Neutral V_N in orthorhombic Ca3N3Nb (Cmcm, #63) (N-rich growth conditions) was studied in ML-r2SCAN, where its ΔE_f equals 3.56 eV.